Surrogate-model predictions

We ran surrogate HSE06 on the Y_W–Te_S center in tungstenite (tungsten(IV) sulfide) (P6_3/mmc) (remark: shallow levels aren't counted) and found that its (-/0) thermodynamic transition level below the conduction band edge is 1.08 eV. We ran surrogate HSE06 on the Va_Ge–Pd_Ge center in zinc-blende SiGe (F-43m) (an ordered alloy) (remark: shallow levels aren't counted) and found that its (-/0) thermodynamic transition level above the valence band edge is 0.39 eV. We ran estimated r2SCAN on Be migration by the interstitial mechanism in SiC (P63mc) (4H, charge 0) and found that its migration barrier is 1.74 eV. When vacancy-mediated Nb diffusion on the Si sublattice in Si (elemental silicon) (Fd-3m) (diamond-cubic, singly positive) is calculated with estimated r2SCAN, the migration barrier is 1.89 eV. When As on Hf's site next to interstitial F in monoclinic HfO2 (P21/c) is calculated with estimated HSE06 (remark: shallow levels aren't counted), the (4-/2-) thermodynamic transition level below the conduction band edge is 0.64 eV. We ran ML-HSE06 on Mg on Al's site next to Na on Al's site in theta-Al2O3 (C2/m) (remark: shallow levels aren't counted) and found that its (3-/2-) thermodynamic transition level above the valence band edge is 2.38 eV. We ran ML-HSE06 on vacancy-mediated S diffusion on the Se sublattice in ZnSe (zinc monoselenide) (F-43m) (zinc-blende, doubly positive) and found that its migration barrier is 1.53 eV. When the F_i–Te_F center in fluorite calcium difluoride is calculated with surrogate HSE06, the binding energy (neutral defects, positive = bound) is 3.78 eV. We ran surrogate HSE06 on the Ge_Si–Fe_Si center in low quartz (silicon(IV) oxide) (remark: shallow levels aren't counted) and found that its (-/0) thermodynamic transition level above the valence band edge is 2.27 eV. When As on O's site next to interstitial H in wurtzite BeO (P63mc) is calculated with estimated HSE06 (remark: shallow levels aren't counted), the (3+/4+) thermodynamic transition level below the conduction band edge is 9.24 eV. We ran ML-predicted HSE06 on C on O's site next to C on O's site in ceria (CeO2) (Fm-3m) (remark: shallow levels aren't counted) and found that its (6+/8+) thermodynamic transition level above the valence band edge is 0.88 eV. When the Y_Ga–P_N center in hexagonal gallium mononitride is calculated with ML-predicted HSE06, the binding energy (P_N⁺ + Y_Ga⁰ → (P_N-Y_Ga)⁺, positive = bound) is -0.18 eV. When the Se_S–Ga_Mo center in molybdenite (moly disulfide) (P6_3/mmc) is calculated with estimated HSE06 (remark: shallow levels aren't counted), the (-/0) thermodynamic transition level above the valence band edge is 0.19 eV. We ran ML-r2SCAN on Lu migration by the interstitial mechanism in Si3N4 (P63/m) (β-phase, charge +1) and found that its migration barrier is 0.46 eV. When S migration by the interstitial mechanism in GeO2 (P42/mnm) (rutile, charge -2) is calculated with surrogate HSE06, the migration barrier is 0.62 eV. We ran surrogate HSE06 on Be on In's site next to Y on In's site in bixbyite In2O3 (Ia-3) (remark: shallow levels aren't counted) and found that its (0/+) thermodynamic transition level above the valence band edge is 0.94 eV. We ran ML-predicted HSE06 on the Fe_i–Sc_Al center in wurtzite aluminium nitride (remark: shallow levels aren't counted) and found that its (0/+) thermodynamic transition level above the valence band edge is 3.28 eV. We ran estimated HSE06 on Mg on Si's site next to N on O's site in Si2N2O (Cmc21) and found that its binding energy (Mg_Si⁺ + N_O⁰ → (Mg_Si-N_O)⁺, positive = bound) is 2.3 eV. We ran ML-estimated HSE06 on the H_i–Li_B center in BN (boron nitride) (F-43m) and found that its binding energy (Li_B²⁻ + H_i⁺ → (Li_B-H_i)⁻, positive = bound) is 3.66 eV. We ran ML-HSE06 on the Ni_i–Zr_Ga center in beta-gallium sesquioxide (C2/m) (remark: shallow levels aren't counted) and found that its (2+/3+) thermodynamic transition level above the valence band edge is 2.06 eV. We ran ML-estimated HSE06 on the Ca_Ti–C_O center in anatase (titanium(IV) oxide) (remark: shallow levels aren't counted) and found that its (-/0) thermodynamic transition level above the valence band edge is 3.38 eV. When C on Cd's site next to interstitial Cl in zinc-blende CdTe (F-43m) is calculated with surrogate HSE06 (remark: shallow levels aren't counted), the (+/3+) thermodynamic transition level above the valence band edge is 0 eV. When Ni migration by the vacancy mechanism in ZrO2 (P42/nmc) (tetragonal, on Zr's site, paired with a vacancy of Zr, charge -2) is calculated with ML-r2SCAN, the migration barrier is 2.81 eV. When the O_i–H_i center in zinc-blende ZnS (F-43m) is calculated with ML-HSE06, the binding energy (H_i⁺ + O_i²⁻ → (H_i-O_i)⁻, positive = bound) is 1.77 eV.